Surrogate-model predictions

[ML-predicted HSE06] tetragonal tin monoxide (P4/nmm, no. 129), migration of the As interstitial, -1 charge state: migration barrier = 0.99 eV
[ML-predicted HSE06] BN (boron nitride) (F4̄3m), boron-site copper neighboring boron-site cadmium: binding energy (positive if they attract) (Cd_B(-1) + Cu_B(-2) → Cd_B–Cu_B(-3)) = -1.31 eV
[surrogate HSE06] B1 magnesium oxide, Cl at an interstitial site paired with Ti substituting for Mg (Clᵢ–Ti(Mg)) (remark: shallow levels aren't counted): transition level above valence band (+3/+2) = 1.97 eV
[estimated r²SCAN] tetragonal strontium titanate (I4/mcm, no. 140), migration of the As interstitial, -1 charge state: migration barrier = 1.07 eV
[ML-predicted HSE06] 4H-silicon carbide, Sc substituting for Si paired with O substituting for Si (Sc(Si)–O(Si)) (remark: shallow levels aren't counted): transition level above valence band (+1/0) = 1.04 eV
[ML-estimated HSE06] wurtzite AlN (P63mc), Mo on Al's site next to Sn on Al's site: binding energy (positive if they attract) (Mo_Al(+2) + Sn_Al(+1) → Mo_Al–Sn_Al(+3)) = -1.01 eV
[estimated HSE06] baddeleyite-type hafnium oxide, Na at an interstitial site paired with Lu substituting for Hf (Naᵢ–Lu(Hf)): binding energy (positive if they attract) (Lu_Hf(-1) + Na_i(+1) → Lu_Hf–Na_i(0)) = 0.33 eV
[ML-HSE06] zinc-blende CdTe (F-43m), As on Cd's site next to Br on Te's site: binding energy (positive if they attract) (As_Cd(+1) + Br_Te(+1) → As_Cd–Br_Te(+2)) = 0.08 eV
[ML-r²SCAN] TiO2 (I41/amd), F migration by the interstitial mechanism, anatase, charge +1: migration barrier = 1.55 eV
[ML-r²SCAN] fluorite-type cobalt disilicide (Fm3̄m, no. 225), Si-vacancy-assisted migration of Si-site Sc: migration barrier = 2 eV
[ML-HSE06] wurtzite gallium nitride, Ti substituting for Ga paired with B substituting for Ga (Ti(Ga)–B(Ga)): binding energy (positive if they attract) (B_Ga(0) + Ti_Ga(+1) → B_Ga–Ti_Ga(+1)) = 0.09 eV
[ML-predicted HSE06] 2H-molybdenum disulfide (P6₃/mmc, no. 194), Fe at an interstitial site paired with Be substituting for Mo (Feᵢ–Be(Mo)) (remark: shallow levels aren't counted): transition level above valence band (0/-1) = 0.33 eV
[ML-predicted HSE06] monoclinic gallium oxide, Ga vacancy defect paired with C substituting for O (Vac(Ga)–C(O)): binding energy (positive if they attract) (C_O(0) + v_Ga(-3) → C_O–v_Ga(-3)) = 0.29 eV
[ML-HSE06] tungstenite (tungsten disulfide) (P6₃/mmc, no. 194), Ge substituting for W paired with C substituting for S (Ge(W)–C(S)): binding energy (positive if they attract) (Fermi level at mid-gap) = 0.08 eV
[ML-predicted HSE06] monoclinic HZO (Pc, no. 7), H at an interstitial site paired with Na substituting for Zr (Hᵢ–Na(Zr)), an ordered alloy (remark: shallow levels aren't counted): transition level above valence band (-2/-4) = 4.47 eV
[estimated r²SCAN] corundum alumina (R3̄c, no. 167), Al-vacancy-assisted migration of Al-site Nb, -1 charge state: migration barrier = 2.74 eV